Neural-network predictions (not first-principles results):

Formula	Space group	Method	Lowest plasmon energy [eV]
tetragonal ZnRh₂CaB	P4/mmm, no. 123	ML-r²SCAN	13
AuZrFeNi	P-42m	ML-r²SCAN	14
YFe$_{2}$Au$_{4}$Ga	R-3m	ML-r²SCAN	12
Mg$_{13}$Ir	C2/m	ML-r²SCAN	11
Ba$_{3}$In$_{2}$AgSn$_{9}$	C2/m	ML-r²SCAN	11
Sr$_{2}$ZnIn	Fm-3m	ML-r²SCAN	10
Sc$_{8}$Ge$_{3}$PSe$_{2}$S$_{2}$	R-3m	ML-r²SCAN	18
RhNaGa$_{4}$	Imma	ML-r²SCAN	14
Ca$_{3}$Pt$_{2}$Al$_{3}$	Cmcm	ML-r²SCAN	13
YMg$_{2}$Pt$_{9}$	P4/mmm	ML-r²SCAN	20
YZnHf$_{2}$	I4/mmm	ML-r2SCAN+rVV10	15
Y$_{6}$Rh$_{2}$AsP$_{3}$	C2/m	ML-r2SCAN+rVV10	15
Li2MgTl	Fm-3m	ML-r²SCAN	10
Nb$_{6}$Mo$_{5}$Cu	Immm	ML-r²SCAN	12
Ca$_{6}$Au$_{5}$In	Cmmm	ML-r²SCAN	11
Ba$_{2}$ZnBi$_{5}$	I4mm	ML-r2SCAN+rVV10	11
CaAg$_{2}$Al$_{4}$Ge	R-3m	ML-r²SCAN	13
Sr$_{3}$Mg$_{2}$Al$_{2}$GaGe	P3m1	ML-r²SCAN	12
Ca$_{2}$Cu$_{3}$Ga$_{4}$Al	P-4m2	ML-r²SCAN	14
YIrCu$_{4}$	F-43m	ML-r²SCAN	11
La2AsSe	R-3m	ML-r2SCAN+rVV10	1
Zr3UAg7AsP5	C2/m	ML-r²SCAN	16
Ba2Sn7In	P-4m2	ML-r²SCAN	11
CoAuGa$_{2}$	P4/mmm	ML-r²SCAN	15
Ti2TaW	P42/mmc	ML-r²SCAN	15
La2Ga2Al	C2/m	ML-r²SCAN	13
ScTa$_{2}$In$_{3}$Cu$_{4}$Ir$_{4}$	F-43m	ML-r²SCAN	15
NiAuIn$_{4}$	P4/mmm	ML-r²SCAN	12
Ni$_{4}$PdFe	Pnma	ML-r²SCAN	10
TiTaW$_{4}$	Cmmm	ML-r²SCAN	18
RhGaCuSn	I-4m2	ML-r²SCAN	15
InCaMg$_{2}$	P2/m	ML-r²SCAN	11